Surrogate-model predictions

{"compound": "I4/mcm Mo5Si3(100) on Fm-3m Ag(110)", "method": "ML-estimated r2SCAN+rVV10", "work of separation [J/m2]": 2.62}
{"compound": "P63/mmc Sr(0001) on Pm-3m YZn(111)", "method": "ML-estimated r2SCAN+rVV10", "work of separation [J/m2]": 1.36}